Surrogate-model predictions

monoclinic Ni₃Sn₄(100) on a hexagonal Sc₅Si₃(0001) substrate / surrogate r2SCAN+rVV10 / work of separation 3.45 J/m²
chalcopyrite CuBS₂(103) on a cubic BeS(110) substrate / surrogate r2SCAN+rVV10 / work of separation 0.52 J/m²
tetragonal Nb₅Si₃(101) on a rhombohedral MoS₂(0001) substrate / surrogate r2SCAN+rVV10 (remark: this method failed a lab check: work of separation) / work of separation 1.29 J/m²
hcp Os(0001) on an α-Ti₃SiC₂(0001) substrate / surrogate r2SCAN+rVV10 / work of separation 5.67 J/m²
P-6m2 TaN(11-20) on Pbcn V2C(010) / surrogate r2SCAN+rVV10 / work of separation 5.11 J/m²
antifluorite Rh₂P(111) on a rhombohedral Sb(0001) substrate / surrogate r2SCAN+rVV10 / work of separation 1.29 J/m²
orthorhombic ScGe₂(001) on a tetragonal ZnF₂(100) substrate / surrogate r2SCAN+rVV10 (remark: this method failed a lab check: work of separation) / work of separation 1.41 J/m²
hexagonal Nb₃Se₄(101̄0) on a trigonal HfTe₂(0001) substrate / surrogate r2SCAN+rVV10 / work of separation 0.79 J/m²
hexagonal Zr(0001) on a bcc Mo(100) substrate / surrogate r2SCAN+rVV10 / work of separation 4.81 J/m²
L12 ThRh₃(111) on a trigonal PtSe₂(0001) substrate / surrogate r2SCAN+rVV10 / work of separation 1.85 J/m²
orthorhombic ZrPtGe(001) on a L12 ScRh₃(100) substrate / surrogate r2SCAN+rVV10 / work of separation 4.47 J/m²
orthorhombic AlGaN₂(100) [wurtzite (11-20)] on a rhombohedral CaPdF₆(011̄2) substrate / surrogate r2SCAN+rVV10 / work of separation 2.62 J/m²
Pnma CaMnO3(010) on Pnna GeAsSe(001) / surrogate r2SCAN+rVV10 / work of separation 0.68 J/m²
cubic Ca(111) on a cubic DyH₂(110) substrate / surrogate r2SCAN+rVV10 / work of separation 1.02 J/m²
hexagonal Mg(101̄1) on a cubic BaF₂(110) substrate / surrogate r2SCAN+rVV10 (remark: this method failed a lab check: work of separation) / work of separation 0.39 J/m²
Fm-3m LaMg3(100) on Pm-3m LaCd(100) / surrogate r2SCAN+rVV10 / work of separation 1.6 J/m²
cubic TiN(100) on a CsCl-type LiTl(110) substrate / surrogate r2SCAN+rVV10 / work of separation 1.04 J/m²
orthorhombic HfTe₅(010) on a hexagonal TiB₂(0001) substrate / surrogate r2SCAN+rVV10 / work of separation 2.44 J/m²
tetragonal HfH₂(112) on a hexagonal Ta₂AlC(0001) substrate / surrogate r2SCAN+rVV10 / work of separation 3.02 J/m²
cubic LaPd₃(100) on an orthorhombic BiInO₃(110) substrate / surrogate r2SCAN+rVV10 (remark: this method failed a lab check: work of separation) / work of separation 1.59 J/m²
cubic NbO(100) on a monoclinic Ir₄Si₅(001) substrate / surrogate r2SCAN+rVV10 / work of separation 3.73 J/m²
orthorhombic RuB₂(110) on a tetragonal TiSb₂(101) substrate / surrogate r2SCAN+rVV10 / work of separation 2.19 J/m²
cubic Ca(110) on a tetragonal Cr₅B₃(001) substrate / surrogate r2SCAN+rVV10 / work of separation 2.64 J/m²
F-43m GaP(111)A on R-3m CdCl2(0001) / surrogate r2SCAN+rVV10 / work of separation 0.36 J/m²
cubic HfRu(110) on a δ-Ni₂Si(101) substrate / surrogate r2SCAN+rVV10 / work of separation 4.2 J/m²
Pb(001) on TiB(101) (FeB structure) / surrogate r2SCAN+rVV10 (remark: this method has passed no lab check, and failed one on pairs that react) / work of separation 1.82 J/m²
Pm-3m Sr3SnO(110) on Fd-3m YNi2(110) / surrogate r2SCAN+rVV10 / work of separation 1.98 J/m²
monoclinic SrSiO₃(111̄) on a tetragonal HfO₂(001) substrate / surrogate r2SCAN+rVV10 / work of separation 1.09 J/m²
scheelite-type CaZnF₄(001) on a tetragonal SmSF(001) substrate / surrogate r2SCAN+rVV10 / work of separation 1.15 J/m²
CaCu5-type YCo₅(0001) on a trigonal Ag₂F(101̄0) substrate / surrogate r2SCAN+rVV10 / work of separation 2.56 J/m²
Pa-3 MgSe2(110) on P3121 BeF2(10-11) / surrogate r2SCAN+rVV10 / work of separation 1.03 J/m²
Hf(0001) on a Mg-terminated KMgF₃(001) substrate / surrogate r2SCAN+rVV10 (remark: this method failed a lab check: a work of adhesion's change between two substrates) / work of separation 0.88 J/m²